Surrogate-model predictions

1. MgRh2O4(110)/Ba2CaWO6(112): ML-estimated r2SCAN+rVV10 work of separation 3.28 J/m²
2. W5Si3(100)/Os(10-11): ML-estimated r2SCAN+rVV10 work of separation 4.02 J/m²
3. NbP(001)/ZrTe(11-20): ML-estimated r2SCAN+rVV10 work of separation 2.86 J/m²
4. BeTe(111)B/RbDyS2(0001): ML-estimated r2SCAN+rVV10 work of separation 0.46 J/m²
5. P6/mmm BaAg5(11-21) on Pnma Pt2Ge3(100): ML-estimated r2SCAN+rVV10 work of separation 1.98 J/m²
6. Ti(0001)/NiS(11-20): ML-estimated r2SCAN+rVV10 work of separation 4.22 J/m²
7. MoP(10-11)/BaCO3(001): ML-estimated r2SCAN+rVV10 (remark: this method failed a lab check: work of separation) work of separation 0.56 J/m²
8. Pm-3m SrMg(111) on R-3m CaGa2As2(10-14): ML-estimated r2SCAN+rVV10 (remark: this method failed a lab check: work of separation) work of separation 1.22 J/m²
9. hexagonal CuAlO2(10-10)/KMgF3(100): ML-estimated r2SCAN+rVV10 work of separation 0.49 J/m²
10. NbTe2(10-1)/Ta(100): ML-estimated r2SCAN+rVV10 work of separation 2.11 J/m²
11. Cu(001) on MoC(10−10) (tungsten carbide structure): ML-estimated r2SCAN+rVV10 (remark: this method has passed no lab check, and failed one on pairs that react) work of separation 3.77 J/m²
12. ScAl3(100)/PtSb(10-10): ML-estimated r2SCAN+rVV10 work of separation 1.62 J/m²